Rough figures, taken from calculations and perturbed at random

According to approximate HSE06, the As_Si substitutional defect immediately neighbouring one F atom in place of a host C atom in 4H-SiC has a binding energy (positive if they attract) (As_Si(+1) + F_C(0) → As_Si–F_C(+1)) of 1.82 eV. At the approximate HSE06 level, C on O's site next to Ta on Hf's site in ferroelectric orthorhombic HfO2 shows a neutral-state association energy of 2.91 eV.